Estimates from a network trained on simulations for materials that may not exist (not calculations)

When a (1 0 0) slab of Pd2CrSe4 (palladium chromium selenide) (C2/m) is calculated with ML-DFT-r2SCAN, the surface energy is 0.40 J/m².